Q: What does ML-r²SCAN+rVV10 give for h-BN monolayer supported on IrTe2?
A: The unrelaxed work of separation is 0.25 J/m².

Task: estimate the ML-r²SCAN+rVV10 result for GeSe monolayer supported on CoSi2 (111).
Answer: unrelaxed work of separation 1.22 J/m²

Q: What does ML-r²SCAN+rVV10 give for monolayer MoSSe (Se side down) on Cd(10-10)?
A: The unrelaxed work of separation is 0.43 J/m².

Q: What does ML-r²SCAN+rVV10 give for monolayer MoS2 on In(101)?
A: The unrelaxed work of separation is 0.46 J/m².